# A fitted model's guesses for materials that may not exist (not first-principles results)

ML-r2SCAN run on MoNiVSr₃O₉ in P2₁/c finished: modulus of elasticity in shear = 75 GPa
ML-r²SCAN+rVV10 run on Ga₅Ir₅Th₂Gd₂ in Amm2 finished: modulus of elasticity in shear = 48.4 GPa
ML-r²SCAN+rVV10 run on Be4Te3Se in I-42m finished: modulus of elasticity in shear = 45.8 GPa
ML-r2SCAN run on VGa₂Si₄O₁₁ in I4/m finished: modulus of elasticity in shear = 31.6 GPa
ML-r2SCAN run on ZnH₁₅C₈N₇O₈ in C2/m finished: modulus of elasticity in shear = 8.1 GPa
ML-r2SCAN run on Ga2B in P-3m1 finished: modulus of elasticity in shear = 35.2 GPa
ML-r2SCAN run on Au₂SrF₈ in I422 finished: modulus of elasticity in shear = 12.8 GPa
ML-r2SCAN run on Mo₁₄BiMg₅O₇ in R-3m finished: modulus of elasticity in shear = 94 GPa
ML-r2SCAN run on Mg4CoNi3 in P4/mmm finished: modulus of elasticity in shear = 55 GPa
ML-r2SCAN run on Ir₃HfAu₂ in P31c finished: modulus of elasticity in shear = 76 GPa
ML-r2SCAN run on ZnPd₄As in Pnma finished: modulus of elasticity in shear = 34.0 GPa
ML-PBEsol run on AlGa₇Zn₂Ir₄Sr₆ in Imm2 finished: modulus of elasticity in shear = 26.5 GPa